Neural-network predictions for known or invented materials.

With ML-r²SCAN+rVV10, we obtain for Sr2Cd3As4 [P21/c] a me* of 0.29 m_e.

Calculations on a (100)-oriented surface of orthorhombic yttrium beryllium sulfide Y₄BeS₂ [Cmcm, no. 63] with ML-r²SCAN+rVV10 yield a specific surface energy of 1.30 J m-2.

With ML-DFT (r2SCAN), we obtain for the (Ac_Zn + Zn_Ac) defect complex in cubic Ac₂ZnCo₂As₂O₁₂ [P-43m, no. 215] (charge: 0) a close anti-site pair energy of 2.89 eV.

Calculations on a (111)-oriented surface of orthorhombic ordered Hg₀.₅Zn₀.₅Te [Pbam, no. 55] with ML-r²SCAN+rVV10 yield a specific surface energy of 0.32 J m-2.

Calculations on the TmN (100) [Fm-3m]/BaSnO₃ (100) [Pm-3m] heterointerface, lattice match 2 with ML-r²SCAN+rVV10 with HSE06 band edges (remark: 4f levels left out) yield a valence-band offset (TmN minus BaSnO₃) of 2.35 eV.

With ML-hybrid DFT (HSE06), we obtain for In6Pt2Se3Te [C2/m] an estimated band-gap energy of 0.00 eV.

With ML-r²SCAN+rVV10 with HSE06 band edges, we obtain for the Mg₂GeO₄ (110) [Fd-3m]/K₃P (10-10) [P6₃/mmc] heterointerface a valence-band offset (Mg₂GeO₄ minus K₃P) of -3.78 eV.

With ML-DFT-PBEsol, we obtain for a (101)-oriented surface of orthorhombic intermetallic LaCeNiFe₂ [Cmcm, no. 63] a specific surface energy of 1.28 J m-2.

With ML-r²SCAN with HSE06 band edges, we obtain for TaSi2 on AlGaN2(000-1) (remark: this method failed a lab check) a Schottky barrier height for electrons of 0.83 eV.

Calculations on TaIn in contact with amorphous HfO₂ with ML-DFT (r2SCAN) (remark: a learned potential made the glass) yield an unrelaxed interfacial separation energy per unit area of 0.71 J m-2.

Calculations on InCuO2 [R32] with ML-hybrid DFT (HSE06) yield an estimated band-gap energy of 1.55 eV.

With ML-DFT (r2SCAN), we obtain for monoclinic cesium strontium neptunium oxide CsSr₂NpO₆ [P2₁/c, no. 14] a hole effective mass mh* of 4.0 m_e.